Estimated by a model fitted to DFT

Task: estimate the ML-predicted hybrid DFT (HSE06) result for Tiᵢ migration in 4H-silicon carbide (P6₃mc) (q=+4).
Answer: migration barrier 2.64 eV

Q: What does estimated DFT (r2SCAN) give for Reᵢ migration in AlN (aluminum nitride) (q=0)?
A: The migration barrier is 1.46 eV.

Q: What does surrogate hybrid DFT (HSE06) give for Baᵢ migration in diamond-cubic carbon (Fd-3m) (q=+2)?
A: The migration barrier is 3.04 eV.